Machine-learning estimates for known or invented materials (not calculations)

Crystal & Space group & Case & Functional & Remark & Result \\
\hline
Cs3Tb2Br9 & R-3c & - & ML-r2SCAN+rVV10 & without LO-TO splitting & top optical phonon 198 cm-1 \\
a-Ge–Te–Se (13 at.% Ge, 74 at.% Te and 13 at.% Se) & - & - & ML-DFT-HSE06 & a learned potential made the glass & estimated gap without tail states 1.3 eV \\
lanthanum tantalate & P2_1/c & Zr_Ta defect, in the growth limit that most favours this defect & ML-r2SCAN with HSE06 band edges & further charges may be stable & formation energy with Fermi level in mid gap 0.1 eV \\
Ca2InGaS5 & I4/mmm & temperature: 300 & ML-DFT-r2SCAN & - & mean lattice thermal conductivity with one isotope of each element at 300 K by the Boltzmann equation in r2SCAN 1.4 W/(m K) \\
amorphous Se87B13 oxynitride with 18% N & - & - & ML-r2SCAN+rVV10 & a learned potential made the glass & Young's modulus 39 GPa \\
Sr8Ca7PdO16 & P-1 & - & ML-DFT-r2SCAN & without LO-TO splitting & top optical phonon 500 cm-1 \\
Hf6C5Sb & P-3m1 & - & ML-DFT-r2SCAN & - & estimated band gap 0.0 eV \\
CaNi2Sn2 & C2/m & - & ML-DFT-r2SCAN & - & plasma frequency 4.6 eV \\